{"formula": "a-Si₀.₉₈Ti₀.₀₂O₁.₃₃N₀.₄₄", "xc": "ML-r²SCAN with HSE06's shift", "remark": "a learned potential made the glass; this method failed a lab check", "predicted band gap energy by the Tauc method [eV]": 4.37}
{"formula": "amorphous Y48Sb26S26", "xc": "ML-r²SCAN with HSE06's shift", "remark": "a learned potential made the glass; this method failed a lab check", "predicted band gap energy by the Tauc method [eV]": 1.93}
{"formula": "amorphous Al77Ge16Zr7 oxide", "xc": "ML-r²SCAN with HSE06's shift", "remark": "a learned potential made the glass; this method failed a lab check", "predicted band gap energy by the Tauc method [eV]": 5.20}
{"formula": "amorphous Si90Hf10 oxynitride with 73% N", "xc": "ML-r²SCAN with HSE06's shift", "remark": "a learned potential made the glass; this method failed a lab check", "predicted band gap energy by the Tauc method [eV]": 4.01}
{"formula": "a-SnO₂-SiO₂-TeO₂ (molar ratio 55:38:7)", "xc": "ML-r²SCAN with HSE06's shift", "remark": "a learned potential made the glass; this method failed a lab check", "predicted band gap energy by the Tauc method [eV]": 3.27}
{"formula": "amorphous Co79W13Sc8 oxide", "xc": "ML-r²SCAN with HSE06's shift", "remark": "a learned potential made the glass; this method failed a lab check", "predicted band gap energy by the Tauc method [eV]": 3.86}
{"formula": "a-Se₇₈Al₂₂", "xc": "ML-r²SCAN with HSE06's shift", "remark": "a learned potential made the glass; this method failed a lab check", "predicted band gap energy by the Tauc method [eV]": 1.55}
{"formula": "a-SiO₂-ZrO₂ (molar ratio 83:17)", "xc": "ML-r²SCAN with HSE06's shift", "remark": "a learned potential made the glass; this method failed a lab check", "predicted band gap energy by the Tauc method [eV]": 6.09}